ML estimates

ML-r2SCAN run on K3Rb3Nb2Te2S6 [P2/c] (remark: without LO-TO splitting) finished: highest optical phonon frequency at Γ = 463 cm^-1
ML-DD-RSH-CAM run on LuSc2In3Se6 [C2/m], In monovacancy (remark: further charges may be stable) finished: (−1/0) acceptor level above the valence band = 0.00 eV